Estimates, from a fitted model

Columns: ML-estimated thermal conductivity [W/(m K)]; ML-estimated Debye temperature [K]
Bi₂Rb₃I₆Cl₃: 0.236 122
Cr0.75W4.25Si3: 12.2 449
P2₁/c Te₃V₂O₁₁: 1.88 325
Cmc2₁ CaZnBaAs₂: 1.38 267
Ca₀.₇Ba₀.₃ZrO₃: 3.08 568
Cs2MoAu2F14: 0.68 146
Ag₂RbI₃: 0.164 94.8
Cd2Si: 7.4 273
Sn₃Ba₂O₈: 4.35 368
Li₁.₂Ag₀.₈BaGe: 1.09 219
BiRb: 0.86 111
Mn3Pb2S8: 1.25 240
Li₉TlTe₅: 1.55 232
Mg₂Si₀.₂₂Sn₀.₇₈: 3.81 381
Pt0.25Si0.75: 16.6 345
Pt4P2Ho: 8.0 227
Y₄Cs₆Si₂Te₃O₁₉: 0.93 278
InEr₂P₂As: 2.04 287
CaMnS₂: 3.34 350
Bi₂PbSrO₆: 1.12 269
Ga₃NaP₂Se₂: 3.54 274
Al0.13Ga0.87As: 11.8 342
KPd₂Se₂: 4.53 186
Ce₀.₄Sm₀.₆O₁.₇₅: 4.36 413
Co₀.₄CuSn₁.₆S₄: 1.07 288
Ag₃NbS₂.₉₇O₁.₀₃: 0.56 173
Ta6CoTe2: 4.04 228
AgRbSe: 0.88 176
Mn₄NdB₃TeO₁₃: 2.46 468
La2CeWO8: 2.64 363
K3PI6: 0.444 112
Pa-3 Si₀.₉Ge₀.₁O₂: 4.90 588